- non-crystalline Ga0.41In0.27Si0.17W0.15O1.81: ML-r2SCAN+rVV10 (remark: a learned potential made the glass) formation energy -2.15 eV/atom
- non-crystalline Si0.54Al0.29Li0.09B0.08O1.68: ML-r2SCAN+rVV10 (remark: a learned potential made the glass) formation energy -2.96 eV/atom
- a-Fe0.89B0.11: ML-r²SCAN (remark: a learned potential made the glass) formation energy 0.08 eV/atom
- non-crystalline Zr0.41Ta0.21In0.2Y0.18O1.915: ML-r2SCAN+rVV10 (remark: a learned potential made the glass) formation energy -3.26 eV/atom
- amorphous In64Zn25Ge11 oxide: ML-r2SCAN+rVV10 (remark: a learned potential made the glass) formation energy -1.73 eV/atom
- amorphous Ba59Ca26Co15 oxide: ML-r2SCAN+rVV10 (remark: a learned potential made the glass) formation energy -2.70 eV/atom
- non-crystalline Al0.63Ta0.31Ge0.06O1.84: ML-r2SCAN+rVV10 (remark: a learned potential made the glass) formation energy -3.05 eV/atom
- non-crystalline Sn0.5Te0.45Al0.05O1.975: ML-r2SCAN+rVV10 (remark: a learned potential made the glass) formation energy -1.54 eV/atom